Neural-network predictions for known or invented materials

Calculations on a (001)-oriented surface of CoMg3La (P2_1/m) with ML-r2SCAN yield an E_ads(H) from r2SCAN of -0.49 eV.